Properties predicted by machine learning for materials that may not exist

| Crystal | Symmetry | Functional | Result |
|---|---|---|---|
| orthorhombic Y$_6$MgAu$_5$ intermetallic | Immm | ML-DFT (r2SCAN) | Fermi-level density of states 0.567 per eV per atom |
| orthorhombic ErMg$_{13}$ intermetallic | Pmn2$_1$ | ML-DFT (r2SCAN) | spectral reflectance R(λ) at 650 nm 82.7 % |